Calculated results with some random noise added

According to approximate HSE06, a nearest-neighbor pair of Zn substituting for Ga and substitutional Si on the Ga sublattice in wurtzite GaN has a binding energy for E_F pinned at the valence band's top of 0.28 eV.
According to approximate HSE06, a nearest-neighbor pair of a Sr_Hf substitution and C substituting for O in HfZrO4 (Pc) (an ordered alloy) (remark: C_O–Sr_Hf(+4) may not be converged; the host may rearrange around C_O(+6); C_O(+6) may not be converged) has an association energy for C_O(+6) + Sr_Hf(-2) → C_O–Sr_Hf(+4) of 2.77 eV.
According to approximate HSE06, a complex of one S atom in place of a host O atom and the Mg_Hf substitutional defect at nearest-neighbour separation in monoclinic HfO2 (P21/c) (remark: Mg_Hf–S_O(+6) may not be converged; the host may rearrange around S_O(+6); S_O(+6) may not be converged) has a pair binding energy at total charge +6 of 3.78 eV.
According to approximate HSE06, B on C's site next to vanadium (V, which isn't a vacancy) on Si's site in 4H-SiC (P63mc) has a (0/−1) thermodynamic transition level above the valence band edge of 2.27 eV.
According to approximate HSE06, Ga at an interstitial site and substitutional Be on the Ga site on neighbouring sites in monoclinic Ga2O3 (remark: Be_Ga–Ga_i(+2) has rearranged away from the named sites) has a E_B (neutral) of 5.09 eV.
At the approximate HSE06 level, the nearest-neighbour configuration of one Al atom in place of a host Si atom and the Te_Si substitutional defect in Si-I shows a pair binding energy at total charge 0 of 0.96 eV.
According to approximate HSE06, substitutional C on the O site immediately neighbouring Ti on the Al sublattice in alpha-Al2O3 (R-3c) has a 0/-1 ionization level above the VBM of 4.33 eV.
According to approximate r2SCAN, Zr in interstitial configuration, q = +4 in YOF (R-3m) (rhombohedral) (remark: In r2SCAN the search met a form with two or more host atoms on other elements' sites, 3.4 eV under the path's top; The lowest form's or the saddle's largest moves, in the smaller cell and then in HSE06, add up to over 0.8 Å, so HSE06's value is less sure) has an energy barrier for diffusion (excluding formation) (within the (0 0 1) plane) of 3.41 eV.
At the approximate HSE06 level, the Al_Y-N_O pair in C-type Y2O3 shows an energy gain upon Al_Y(0) + N_O(0) → Al_Y–N_O(0) of 0.54 eV.
At the approximate HSE06 level, a vacant O site beside an O vacancy in bixbyite In2O3 shows a binding energy, neutral complex from neutral partners of 0.69 eV.
At the approximate HSE06 level, Ga occupying one Mg site adjacent to the Na-on-Mg substitution in rock-salt MgO shows a binding energy of the neutral pair of 6.01 eV.